Estimates, from a fitted model

ML-estimated bandgap [electron-volts]
GeTe₀.₇Se₀.₃: 0.63
Rb2CaTi2Se11: 1.29
Ba₃Er₂As₄S₁₆ (Pbcn): 2.42
RbNb₃Se₂O₁₂: 3.46
P2O0.7Se2.3: 2.39
K2TeS2.76Se0.24: 2.20
Lu₀.₉₈Pr₀.₀₂PO₄: 8.62
Ti₀.₇₅Si₀.₂₅O₂: 3.35
Sc(AgS)₃: 1.48
MnBi₂O₄: 2.16
Cs₀.₆K₀.₄Pt₂S₃: 1.67
BaMoS₄ (I4₁/a): 2.08
RbTa₂Mn₃InO₁₃: 2.02
Ca₂SiSe₄: 2.82
NaInZnSe₃: 2.43
Li₀.₂₁Na₀.₇₉AsSe₂: 1.70
La3IrSe7: 0.93
Ge0.42Sn0.58S: 1.33
Ca₃W₂N₆: 1.84
CuSm(AsS₃)₂: 1.55
NaYb(ZrS₃)₂: 1.51
Ho0.7Tb0.3VO4: 3.59
K₂TaCuO₄: 2.98
Ba₂MgP₂: 1.37